Compound & Space group & Method & Largest longitudinal g [mV m/N] \\
\hline
Cd$_4$Se$_3$S & Pmn2$_1$ & ML-r²SCAN+rVV10 and r²SCAN & 95 \\
Li$_2$Al$_2$Sn$_3$O$_{10}$ & Fdd2 & ML-r²SCAN & 36 \\
MgInTlF6 & P312 & ML-r²SCAN & 30 \\
BaNbAsO$_6$ & P312 & ML-r²SCAN & 20 \\
Sr$_2$CaBi$_2$ & Cmc2$_1$ & ML-r²SCAN+rVV10 and r²SCAN & 143 \\
Ba(PaO$_3$)$_2$ & P2$_1$ & ML-r²SCAN and HSE06 & 57 \\
AgAlSiTe4 & I-4 & ML-r²SCAN+rVV10 and r²SCAN & 22 \\
NbZnAgPS$_8$ & P1 & ML-r²SCAN & 124 \\
BaSrCaAs$_2$ & Cmc2$_1$ & ML-r²SCAN+rVV10 and r²SCAN & 107 \\
Ag$_2$GeSe$_2$O & Cmc2$_1$ & ML-r²SCAN+rVV10 and r²SCAN & 98 \\
Mg$_2$HgP$_2$ & P3m1 & ML-r²SCAN & 67 \\
Pa2Mn3O8 & P63mc & ML-r²SCAN+U and HSE06 & 45 \\
LiBaSnTaO6 & R3 & ML-r²SCAN & 28 \\
Sr$_2$ScP$_4$ & Fdd2 & ML-r²SCAN+rVV10 and r²SCAN & 18 \\
Sr$_3$TcV$_2$O$_9$ & C2 & ML-r²SCAN+U and HSE06 & 16 \\
Sr$_4$CaZnO$_6$ & Imm2 & ML-r²SCAN & 47 \\
Zr2RuPdSb2 & I-42d & ML-r²SCAN & 17 \\
MgSnO$_2$S & P4mm & ML-r²SCAN & 60 \\
AgCd$_2$InS$_4$ & Cm & ML-r²SCAN+rVV10 and r²SCAN & 126 \\
SrNiF$_4$ & Cmc2$_1$ & ML-r²SCAN & 150 \\
AcGaOSe$_2$ & Pca2$_1$ & ML-r²SCAN & 14 \\
Ag$_2$Al$_2$SSe$_3$ & C2 & ML-r²SCAN+rVV10 and r²SCAN & 96 \\
Ho$_3$GaTe$_6$ & Cmc2$_1$ & ML-r²SCAN & 22 \\
FeCdTe$_2$ & P3m1 & ML-r²SCAN+rVV10 and r²SCAN & 47 \\
MgCaS$_2$ & Cm & ML-r²SCAN+rVV10 and r²SCAN & 101 \\
ZrBaVSe$_4$ & Pna2$_1$ & ML-r²SCAN+U and PBEsol+U & 41 \\
TbLiTe$_2$ & P$\bar{4}$2$_1$m & ML-r²SCAN+rVV10 and r²SCAN & 35 \\
Ca$_2$Y$_2$HfCO$_2$N$_2$ & R3m & ML-r²SCAN & 24 \\
Zn$_4$TeSe$_3$ & Pmm2 & ML-r²SCAN+rVV10 and r²SCAN & 4 \\
SrGe$_3$Te$_4$ & Pm & ML-r²SCAN+rVV10 and r²SCAN & 107 \\
SrLaGa$_3$O$_7$ & Cmm2 & ML-r²SCAN & 43 \\
Na$_2$GeTe$_2$S & Cmc2$_1$ & ML-r²SCAN+rVV10 and r²SCAN & 120 \\